Wherever a method is named below, the value is a machine-learned estimate of what it would give, not a calculation or measurement. Some random noise has been added.

Going by ML-r2SCAN, the best-site segregation energy for YRh5 (relaxed from COD 1523668) on Si(110) with C at an interstitial site at the interface (remark: an idealized interface) should be -2.3 eV.
At the ML-r2SCAN level, the interface segregation energy (lowest-energy interface site minus semiconductor bulk site) for C on the Si sublattice located at the Si(110)/W boundary (remark: an idealized interface) is -0.9 eV.
The entry for the ErGa3/Ge(001) heterointerface hosting Sn occupying one Ge site (remark: an idealized interface) records the ML-r2SCAN segregation energy (best interface site versus semiconductor bulk, negative values favour pile-up) as 0.0 eV.
The entry for substitutional P at the interface between amorphous Hf2La2O7 and Si(001) (remark: an idealized interface; a learned potential made the glass) records the ML-r2SCAN dopant segregation energy (best interface site relative to the semiconductor interior, negative if the interface is preferred) as -0.37 eV.
For Te on a host lattice site at the interface of amorphous Y2O3 on Si(001) (remark: an idealized interface; a learned potential made the glass), ML-r2SCAN gives the interface segregation energy (lowest-energy interface site minus semiconductor bulk site) as about -0.37 eV.
ML-r2SCAN puts the bulk-to-interface transfer energy (dopant energy at the best interface site minus that in the semiconductor) for B on a host lattice site located at the Si(001)/RhIn boundary (remark: an idealized interface) at -0.8 eV.
Q: What is the ML-r2SCAN dopant segregation energy for the S_i defect at an interface site in the Ca5Ge3/SiGe(110) stack (remark: an idealized interface)? A: -3.3 eV.
This section concerns a single Ti interstitial in the interfacial region of Pb/Si(001) (remark: an idealized interface), whose best-site segregation energy in ML-r2SCAN is -0.5 eV.
ML-r2SCAN dopant segregation energy (positive if the dopant prefers the semiconductor interior to every interface site) for interstitial Au at the interface of Si(001) with an overlayer of YIn3 (remark: an idealized interface): -3.82 eV.
For a system consisting of interstitial Cu at the buried interface of WSi2 (MoSi2 type)-covered SiGe(001) (remark: an idealized interface), the ML-r2SCAN segregation energy (energy change on moving the dopant from inside the semiconductor to its most stable interface site) is about -2.0 eV.
With ML-r2SCAN, the interface segregation energy (referenced to the dopant inside the semiconductor, negative if the best interface site attracts it) for Sb substituting for Si at the interface of SiGe(110) with an overlayer of Ru (remark: an idealized interface) is -0.8 eV.
Result for a single H interstitial where Y5Sn3 meets Si(001) (remark: an idealized interface), ML-r2SCAN level, best-site segregation energy (interface minus semiconductor interior): -1.2 eV.
